Estimates, from a fitted model

For each compound: ML-estimated electrical resistivity [μΩ cm]; ML-estimated atomic volume [Å³]; ML-estimated Debye temperature [K]; ML-estimated melting temperature T_m [K]; ML-estimated bulk modulus [GPa]
Tm$_{2}$AlIn$_{6}$, 21.5 23.3 194 1114 63
Al$_{0.1}$Zn$_{3}$Ti$_{1.9}$, 55 15.47 382 1358 110
BaNi$_{5}$P$_{3}$, 65 14.46 374 1507 120
cubic Cs(RuO$_{3}$)$_{2}$ (Fd$\bar{3}$m), 534 15.06 291 1273 100
CeCuSb$_{3}$, 126 25.4 215 1242 63
Zr$_{3}$Zn$_{3}$As, 116 17.82 346 1721 120
V$_{11}$Si$_{8}$, 144 13.21 644 2122 190
LiNiP, 54 12.86 412 1278 90